Machine-learning estimates, not calculations

* F-43m CdS(100) on Fm-3m Mg2Sn(111): surrogate r2SCAN+rVV10 interface separation energy 1.27 J/m²
* NbRu (101) deposited on Co$_{2}$AlSi$_{2}$ (11$\bar{2}$0): surrogate r2SCAN+rVV10 interface separation energy 4.16 J/m²
* Nb$_{2}$AlC (0001) deposited on YH$_{2}$ (111): surrogate r2SCAN+rVV10 interface separation energy 2.43 J/m²
* TiSi$_{2}$ (010) (Fddd) deposited on AlF$_{3}$ (10$\bar{1}$1): surrogate r2SCAN+rVV10 (remark: this method failed a lab check: work of separation) interface separation energy 0.87 J/m²
* Os (0001) coating on Ga-ended Ti$_{2}$GaC (0001): surrogate r2SCAN+rVV10 (remark: this method has passed no lab check, and failed one on pairs that react) work of interfacial separation per unit area 4.18 J/m²
* Mo$_{3}$Al$_{2}$C (100) deposited on SiC$_{2}$N$_{4}$ (100): surrogate r2SCAN+rVV10 (remark: this method failed a lab check: work of separation) interface separation energy 2.05 J/m²
* Nb (111) deposited on V$_{3}$Ge (111): surrogate r2SCAN+rVV10 interface separation energy 4.42 J/m²
* Ta$_{5}$B$_{6}$ (010) deposited on K$_{3}$Bi (0001): surrogate r2SCAN+rVV10 (remark: this method failed a lab check: work of separation) interface separation energy 0.91 J/m²